crystal & theory & valence-band offset (film minus the substrate) [eV] \\
\hline
film of orthorhombic GeSe(001) on TiO$_2$(110) [P4$_2$/mnm] & ML-r2SCAN+rVV10 with HSE06 band edges & 2.7 \\
film of orthorhombic Sr$_3$GeO(010) on HfO$_2$(010) [Pbca] & ML-r2SCAN+rVV10 with HSE06 band edges & 5.1 \\